Al2TiO5 (space group Cmcm), Tb on Ti's site
functional: ML-r2SCAN with HSE06 band edges
remark: further charges may be stable; 4f levels left out
trap level E_t − E_v (0/-1): 1.33 eV

P4/nmm LaSF(001) on F-43m CdTe(111)B, fit 3
functional: ML-r2SCAN+rVV10 with HSE06 band edges
valence band lineup (film measured from the substrate): -1.90 eV